## amorphous Ge13.1Al12.8Hf9.6O64.5
ML-r²SCAN+rVV10 results
remark: a learned potential made the glass
elastic modulus: 115 GPa

## amorphous iron-calcium-boron-phosphorus (22 at.% Fe, 8 at.% Ca, 15 at.% B and 55 at.% P)
ML-DFT-r2SCAN results
remark: a learned potential made the glass; the modulus is about 15% above a fully relaxed glass's
elastic modulus: 104 GPa

## amorphous Al53Ti47 oxide
ML-r²SCAN+rVV10 results
remark: a learned potential made the glass
elastic modulus: 143 GPa

## amorphous Al23.6Si14.3Ba6.7O24.9N30.5
ML-r²SCAN+rVV10 results
remark: a learned potential made the glass
elastic modulus: 136 GPa

## amorphous Hf23.6Ti5Ta3.3Mg1.3O66.8
ML-r²SCAN+rVV10 results
remark: a learned potential made the glass
elastic modulus: 141 GPa

## amorphous In23.5Si9.3Ti4.5O62.8
ML-r²SCAN+rVV10 results
remark: a learned potential made the glass
elastic modulus: 98 GPa

## amorphous Al47Mo53
ML-DFT-r2SCAN results
remark: a learned potential made the glass; the modulus is about 15% above a fully relaxed glass's
elastic modulus: 163 GPa

## amorphous gallium-silicon (69 at.% Ga and 31 at.% Si)
ML-r²SCAN+rVV10 results
remark: a learned potential made the glass
elastic modulus: 86 GPa

## amorphous In11Hf10.3Al9.9Sn5.5O63.2
ML-r²SCAN+rVV10 results
remark: a learned potential made the glass
elastic modulus: 132 GPa

## amorphous Ni74Ir20Ta6
ML-DFT-r2SCAN results
remark: a learned potential made the glass; the modulus is about 15% above a fully relaxed glass's
elastic modulus: 146 GPa

## amorphous zinc-phosphorus-nitrogen (37 at.% Zn, 24 at.% P and 39 at.% N, mass density 2.682 g cm⁻³)
ML-r²SCAN+rVV10 results
remark: a learned potential made the glass
elastic modulus: 164 GPa

## amorphous Si19.8Bi16.2O64
ML-r²SCAN+rVV10 results
remark: a learned potential made the glass
elastic modulus: 56 GPa

## amorphous Si25.5Ga9.4O65.1
ML-r²SCAN+rVV10 results
remark: a learned potential made the glass
elastic modulus: 63 GPa

## amorphous Sb27S6Se67
ML-r²SCAN+rVV10 results
remark: a learned potential made the glass
elastic modulus: 18.1 GPa

## amorphous cobalt-yttrium-boron (64 at.% Co, 23 at.% Y and 13 at.% B)
ML-DFT-r2SCAN results
remark: a learned potential made the glass; the modulus is about 15% above a fully relaxed glass's
elastic modulus: 95 GPa

## amorphous cobalt-nickel-boron (80 at.% Co, 8 at.% Ni and 12 at.% B)
ML-DFT-r2SCAN results
remark: a learned potential made the glass; the modulus is about 15% above a fully relaxed glass's
elastic modulus: 159 GPa